Machine-learning estimates, not calculations

Compound, Symmetry, Case, Method, Result
h-boron nitride, -, defect pair of a Cr interstitial and substitutional Zr on the B site, surrogate HSE06, "binding energy ((Zr_B-Cr_i)³⁺ formed from Zr_B¹⁺ + Cr_i²⁺, energy cost of separating the pair) -0.9 eV"
MgO, Fm-3m, C on Mg's site next to Ca on Mg's site, ML-estimated HSE06, "binding energy ((C_Mg-Ca_Mg)²⁻ formed from C_Mg²⁻ + Ca_Mg⁰, energy cost of separating the pair) 0.61 eV"
gallium nitride (GaN), -, defect pair of substitutional Ge on the Ga site and substitutional Cl on the N site, ML-HSE06, "binding energy ((Cl_N-Ge_Ga)³⁺ formed from Cl_N²⁺ + Ge_Ga¹⁺, energy cost of separating the pair) -1.36 eV"
hafnium oxide (HfO2), "Pca21, No. 29", defect pair of substitutional Ti on the Hf site and substitutional Fe on the Hf site, surrogate HSE06, "binding energy (Fermi level at the host's own trapped hole's level, energy cost of separating the pair) -0.1 eV"
monoclinic zirconia, -, defect pair of substitutional Ta on the Zr site and substitutional K on the Zr site, ML-predicted HSE06, "binding energy (Fermi level at the host's own trapped hole's level, energy cost of separating the pair) 0.05 eV"
rhombohedral perovskite lanthanum aluminate, -, defect pair of a H interstitial and substitutional Sn on the Al site, estimated HSE06, "binding energy (neutral pair from neutral constituents, energy cost of separating the pair) 2.3 eV"
c-indium oxide, -, defect pair of a H interstitial and substitutional Be on the In site, estimated HSE06, "binding energy ((Be_In-H_i)⁰ formed from Be_In¹⁻ + H_i¹⁺, energy cost of separating the pair) 1.11 eV"
silicon (Si), -, defect pair of a substitutional Sn dopant and a substitutional Pd dopant, surrogate HSE06, "binding energy (neutral pair from neutral constituents, energy cost of separating the pair) 0.24 eV"
4H-silicon carbide, -, defect pair of substitutional O on the C site and substitutional Al on the C site, estimated HSE06, "binding energy (neutral pair from neutral constituents, energy cost of separating the pair) 2.28 eV"
alpha-alumina, "R-3c, No. 167", defect pair of the Al vacancy and substitutional S on the O site, estimated HSE06, "binding energy ((S_O-V_Al)³⁻ formed from S_O⁰ + V_Al³⁻, energy cost of separating the pair) 1.02 eV"
aluminum nitride (AlN), -, defect pair of a Cl interstitial and substitutional Ti on the Al site, ML-HSE06, "binding energy ((Ti_Al-Cl_i)⁰ formed from Ti_Al¹⁺ + Cl_i¹⁻, energy cost of separating the pair) 1.5 eV"
indium phosphide (InP), -, defect pair of substitutional I on the P site and substitutional Ga on the P site, ML-HSE06, "binding energy ((Ga_P-I_P)¹⁺ formed from Ga_P¹⁻ + I_P²⁺, energy cost of separating the pair) 0.62 eV"
HfZrO4, Pc, "Sc on Hf's site next to Y on Hf's site, an ordered alloy", estimated HSE06, "binding energy (neutral pair from neutral constituents, energy cost of separating the pair) 0.9 eV"
gallium arsenide (GaAs), -, defect pair of substitutional Mn on the Ga site and substitutional Al on the Ga site, ML-predicted HSE06, "binding energy (Fermi level at the conduction band minimum, energy cost of separating the pair) 0.03 eV"
IGZO (InGaZnO4), "P2/m, No. 10", "defect pair of substitutional W on the In site and substitutional Sb on the In site, an ordered alloy", estimated HSE06, "binding energy ((Sb_In-W_In)²⁺ formed from Sb_In²⁺ + W_In¹⁺ + e⁻, energy cost of separating the pair) -0.41 eV"
zinc oxide (ZnO), -, defect pair of the O vacancy and substitutional B on the Zn site, ML-predicted HSE06, "binding energy (neutral pair from neutral constituents, energy cost of separating the pair) -0.21 eV"
zinc-blende ZnS, F-43m, Mg on Zn's site next to interstitial N, ML-HSE06, "binding energy (neutral pair from neutral constituents, energy cost of separating the pair) 0.33 eV"
α-quartz silica, -, defect pair of a N interstitial and substitutional Li on the Si site, ML-HSE06, "binding energy ((Li_Si-N_i)²⁺ formed from Li_Si¹⁺ + N_i¹⁺, energy cost of separating the pair) 3.2 eV"
rutile tin dioxide, -, defect pair of substitutional Si on the Sn site and substitutional Mg on the Sn site, surrogate HSE06, "binding energy ((Mg_Sn-Si_Sn)¹⁻ formed from Mg_Sn¹⁻ + Si_Sn⁰, energy cost of separating the pair) 0.71 eV"
α-quartz GeO2, P3121, Cd on Ge's site next to F on O's site, ML-HSE06, "binding energy (neutral pair from neutral constituents, energy cost of separating the pair) 4.93 eV"
2H-MoS2, P63/mmc, Ga on Mo's site next to Zn on Mo's site, ML-estimated HSE06, "binding energy (neutral pair from neutral constituents, energy cost of separating the pair) 0.69 eV"
zinc-blende GaP, F-43m, Cd on Ga's site next to Ta on Ga's site, surrogate HSE06, "binding energy (Fermi level in the middle of the gap, energy cost of separating the pair) 0.47 eV"
carbon (C), "Fd-3m, No. 227", defect pair of a Na interstitial and a substitutional O dopant, ML-HSE06, "binding energy (Fermi level at the conduction band minimum, energy cost of separating the pair) 5.1 eV"
zinc telluride (ZnTe), -, defect pair of a Li interstitial and substitutional C on the Te site, ML-predicted HSE06, "binding energy ((C_Te-Li_i)¹⁺ formed from C_Te⁰ + Li_i¹⁺, energy cost of separating the pair) 0.35 eV"
germanium (Ge), -, defect pair of a Cu interstitial and a substitutional In dopant, estimated HSE06, "binding energy ((In_Ge-Cu_i)⁰ formed from In_Ge¹⁻ + Cu_i¹⁺, energy cost of separating the pair) 0.37 eV"
monoclinic gallium oxide, -, defect pair of substitutional Ca on the Ga site and substitutional As on the O site, estimated HSE06, "binding energy (neutral pair from neutral constituents, energy cost of separating the pair) 2.03 eV"